Estimates, from a fitted model

For each compound: ML-estimated formation enthalpy [eV atom⁻¹]; ML-estimated Debye temperature θ_D [kelvins]
Co$_{0.9}$Ni$_{0.1}$As$_{2.92}$ -0.24 408
ZrFe$_2$Ir$_3$Rh$_3$ -0.41 352
CuRb$_2$S$_2$ -0.95 192
AgGdF$_4$ -3.27 270
BaCl2O6 -0.89 234
Sm$_{0.98}$Nd$_{0.02}$CoO$_{2.982}$ [Pnma, #62] -2.61 481
PdCSO$_{0.8}$Se$_{0.2}$ -0.40 183
K$_3$Rb$_2$Au$_3$I$_{12}$Cl$_2$ -0.85 102
MgH8Cl2Se4 -0.48 181
CeBeSe$_3$ -1.54 242
PrHf -0.06 174
CoN4Br10 0.02 118
Al$_2$BaS$_4$ -1.81 291
RbCdI$_3$ [Pnma, #62] -1.13 117
Y$_3$Ga$_2$ -0.64 271
YAs$_3$ -0.77 284
Gd$_3$CuRe$_3$P$_5$ -0.91 325
Li$_6$H$_2$Rh$_2$Se$_5$ -0.85 241
Zn$_2$Re$_2$SeO$_{12}$ -1.44 267
BSbMo -0.20 453
Ge$_5$P$_3$ -0.09 337
HgH [I4/mmm, #139] 0.18 113
BaMg -0.09 172
ZnNb$_2$S$_6$ -1.00 277